Surrogate-model predictions

1. CaAg(001) (Cmcm) grown on Li(110) (Im-3m): ML-r2SCAN+rVV10 separation work 1.23 J/m^2
2. TiSi2(010) (Fddd) grown on ScSb(100) (Fm-3m): ML-r2SCAN+rVV10 separation work 1.54 J/m^2
3. GeTe(100) (Fm-3m) grown on MoSe2(0001) (P6_3/mmc): ML-r2SCAN+rVV10 separation work 0.35 J/m^2
4. Nb3B4(001) (Immm) grown on SnO2(101) (P4_2/mnm): ML-r2SCAN+rVV10 (remark: this method failed a lab check: work of separation) separation work 3.96 J/m^2
5. Al(100) (Fm-3m) grown on Ho(10-10) (P6_3/mmc): ML-r2SCAN+rVV10 separation work 2.7 J/m^2
6. HfSiS(001) (P4/nmm) grown on Mn5Ge3(10-10) (P6_3/mcm): ML-r2SCAN+rVV10 separation work 0.74 J/m^2
7. Cu(100) (Fm-3m) grown on CsAgO(101) (I4/m): ML-r2SCAN+rVV10 (remark: this method failed a lab check: work of separation) separation work 0.49 J/m^2
8. I-42m V3S(110) on P-3m1 CaMg2Bi2(0001): ML-r2SCAN+rVV10 (remark: this method failed a lab check: work of separation) separation work 1.22 J/m^2
9. P4/mbm Mo3B2(100) on R-3m Y2C(0001): ML-r2SCAN+rVV10 separation work 3.27 J/m^2
10. R-3m NaRhO2(10-14) on I-4 ZnGa2Te4(100): ML-r2SCAN+rVV10 separation work 0.5 J/m^2
11. K(110) on Nb2C(0001) (anti-CdI2 structure): ML-r2SCAN+rVV10 (remark: this method has passed no lab check, and failed one on pairs that react) ideal work of separation (W_sep) 0.97 J/m^2
12. P63/mmc AuSn(0001) on Pnma Fe3C(010): ML-r2SCAN+rVV10 separation work 3.18 J/m^2
13. Ti2O3(11-20) (R-3c) grown on Y4C5(010) (Pbam): ML-r2SCAN+rVV10 separation work 2.02 J/m^2
14. Ta(110) on a Pb-terminated PbTiO3(100) substrate: ML-r2SCAN+rVV10 (remark: this method failed a lab check: a work of adhesion's change between two substrates) ideal work of separation (W_sep) 1.58 J/m^2
15. LaCuO3(11-20) (R-3c) grown on Nb3B2(110) (P4/mbm): ML-r2SCAN+rVV10 separation work 5.44 J/m^2
16. ZrGe(001) (Pnma) grown on Co2AlSi2(0001) (P-3m1): ML-r2SCAN+rVV10 separation work 3.08 J/m^2
17. BaSrTi2O6(110) (I4mm) [perovskite (100)] grown on CuScO2(11-20) (P6_3/mmc): ML-r2SCAN+rVV10 separation work 1.6 J/m^2
18. P63/mmc V2AlC(0001) on Cmcm ZrSi(001): ML-r2SCAN+rVV10 separation work 4.14 J/m^2
19. LaCuO3(11-20) (R-3c) grown on Co(110) (Fm-3m): ML-r2SCAN+rVV10 separation work 3.06 J/m^2
20. P4/mmm MnGa(001) on Fm-3m Rb2SnCl6(100): ML-r2SCAN+rVV10 (remark: this method failed a lab check: work of separation) separation work 0.57 J/m^2
21. R-3m BaSiF6(11-20) on Fm-3m CaO(100): ML-r2SCAN+rVV10 separation work 0.51 J/m^2
22. NbAs(101) (I4_1md) grown on ZrSi(111) (Cmcm): ML-r2SCAN+rVV10 separation work 2.44 J/m^2
23. Al(111) (Fm-3m) grown on ZnWO4(010) (P2/c): ML-r2SCAN+rVV10 (remark: this method failed a lab check: work of separation) separation work 0.92 J/m^2
24. SrPd2(100) (Fd-3m) grown on Cu2ZnSnS4(001) (I-4): ML-r2SCAN+rVV10 (remark: this method failed a lab check: work of separation) separation work 2.79 J/m^2
25. Pm-3m LuPd(111) on Pm-3m PrMg(111): ML-r2SCAN+rVV10 separation work 2.23 J/m^2
26. P63/mmc Nd(0001) on P63/mcm Hf5Ge3(10-11): ML-r2SCAN+rVV10 separation work 2.54 J/m^2
27. ZrW2(110) (Fd-3m) grown on CdTe(110) (F-43m): ML-r2SCAN+rVV10 (remark: this method failed a lab check: work of separation) separation work 2.19 J/m^2
28. PdTe2(0001) (P-3m1) grown on CaSb2O6(10-11) (P-31m): ML-r2SCAN+rVV10 (remark: this method failed a lab check: work of separation) separation work 0.44 J/m^2
29. Cmme Pb2OClF(010) on Pa-3 PtP2(100): ML-r2SCAN+rVV10 separation work 0.73 J/m^2
30. Mg2Sn(110) (Fm-3m) grown on TiNiSn(110) (F-43m): ML-r2SCAN+rVV10 separation work 1.9 J/m^2
31. R-3m B(10-11) on Pnma ScAlO3(110): ML-r2SCAN+rVV10 separation work 2.95 J/m^2
32. K2PtCl6(100) (Fm-3m) grown on SiO2(001) (P4_12_12): ML-r2SCAN+rVV10 separation work 1.23 J/m^2